Learned estimates of DFT results for known or invented materials

Task: estimate the ML-r²SCAN+rVV10 result for triclinic rubidium barium chloride (Rb2Ba5Cl12) (P1).
Answer: tensile modulus 27.8 GPa

Task: estimate the ML-r²SCAN+U result for trigonal radium nickel fluoride (RaNi2F6) (P-31m).
Answer: widest phononic band gap 18 cm-1